formula & symmetry & system & method & remark & result \\
\hline
lead titanate/lanthanum gallate heterostructure (substrate: GdScO$_{3}$(001)) & - & - & an ML model of a dielectric-dependent hybrid+SOC & this method failed a lab check & CBM of LaGaO$_{3}$ relative to PbTiO$_{3}$ 2.07 eV \\
rhombohedral NaCs$_{3}$Si$_{3}$As$_{10}$ & R$\bar{3}$m & - & ML-r²SCAN+rVV10 & - & CBM effective mass 0.60 m_e \\
trigonal InMnCrC (10$\bar{1}$2) surface & P$\bar{3}$m1 & - & ML-DFT (r2SCAN) & - & surface energy per unit area 1.47 J/m² \\
tetragonal LuCsO$_{2}$ (211) surface & I$\bar{4}$2d & - & ML-DFT (r2SCAN) & - & ionisation energy 3.08 eV \\
amorphous Al-H-C-N (14 at.% H, 11 at.% C and 3 at.% N, balance Al, ρ = 2.418 g/cm³) & - & - & ML-r²SCAN+rVV10 & a learned potential made the glass & formation energy E$_{f}$ 0.05 eV atom⁻¹ \\
rhombohedral MgSr$_{3}$Rb$_{3}$Cl$_{11}$ & R32 & - & ML-rev-vdW-DF2 & - & predicted band gap 4.87 eV \\
CsAlSn2Ge3 & P42/mmc & - & ML-DFT (r2SCAN) & - & formation energy per atom -0.07 eV atom⁻¹ \\
cubic sodium bromide (100)/matlockite-type calcium hydride bromide (001) & - & - & ML-r²SCAN+rVV10 & this method failed a lab check & work of separation per unit area 0.25 J/m² \\
SrPdNpSe3 & P4/n & (001) surface & ML-r²SCAN+rVV10 & - & E$_{vac}$ − E$_{F}$ 4.06 eV \\
monoclinic Pt$_{2}$In$_{2}$Zn$_{9}$Ba$_{9}$ & P2/c & - & ML-DFT (r2SCAN) & - & bulk elastic modulus 27.4 GPa \\
trigonal Bi$_{2}$Cu & P$\bar{3}$m1 & Cu–Bi antisite pair, charge: 0 & ML-r²SCAN+rVV10 & - & antisite pair formation energy (nearby sites) 1.70 eV \\
scheelite-type CaZnF$_{4}$(001) covered by tetragonal InGaSb$_{2}$(100) [zincblende (110)] & - & - & ML-r²SCAN+rVV10 with HSE06 band edges & - & VBM of InGaSb$_{2}$ relative to CaZnF$_{4}$ 5.97 eV \\
monoclinic MnMo$_{2}$CrB$_{4}$ & Cm & - & ML-DFT (r2SCAN) & - & bulk elastic modulus 266 GPa \\
tetragonal Mn$_{3}$Zr$_{3}$Y$_{2}$Ba$_{3}$Ge$_{7}$ & P4/nmm & - & ML-r²SCAN+rVV10 & - & ω$_{p}$ 1.58 eV \\
amorphous SiYAlTaON (15.1 at.% Si, 12.8 at.% Y, 6.8 at.% Al, 3 at.% Ta, 52.3 at.% O and 10 at.% N) & - & - & ML-DFT (r2SCAN) & a learned potential made the glass & energy of formation -2.95 eV atom⁻¹ \\
amorphous tantalum germanium gallium zirconium oxide (Ge/(Ta+Ge+Ga+Zr) = 0.26, Ga/(Ta+Ge+Ga+Zr) = 0.2, Zr/(Ta+Ge+Ga+Zr) = 0.11) & - & - & ML-r²SCAN+rVV10 & a learned potential made the glass & formation energy E$_{f}$ -2.59 eV atom⁻¹ \\
body-centered cubic tantalum(100) on top of monoclinic HgCdO$_{2}$(11$\bar{1}$) & - & - & ML-r²SCAN+rVV10 with HSE06 band edges & this method failed a lab check & Φ$_{Bn}$ -0.04 eV \\
triclinic Ga$_{5}$Ir$_{2}$Y & P1 & - & ML-DFT (r2SCAN) & - & formation energy per atom -0.62 eV atom⁻¹ \\
Pd5SbAs & P4/mmm & - & ML-hybrid DFT (HSE06) & - & predicted band gap 0.00 eV \\
triclinic IrCo$_{3}$Sb$_{4}$S$_{4}$ (010) surface & P$\bar{1}$ & - & ML-r²SCAN+rVV10 & - & surface energy per unit area 1.18 J/m² \\
Ca6ZrO8 & C2/c & interstitial O & ML-r²SCAN with HSE06 band edges & further charges may be stable & acceptor ionization energy (1−/0) 3.13 eV \\
CrCoB8 & P2/m & (011) surface & ML-DFT (r2SCAN) & - & E$_{vac}$ − E$_{F}$ 5.09 eV \\
cubic Au$_{9}$Ni$_{6}$Zr$_{2}$Y & F$\bar{4}$3m & - & ML-DFT (r2SCAN) & - & ω$_{p}$ 3.00 eV \\
rhombohedral In$_{7}$AlCa$_{4}$O$_{16}$ (11$\bar{2}$0) surface & R3m & - & ML-DFT (r2SCAN) & - & ionisation energy 5.39 eV \\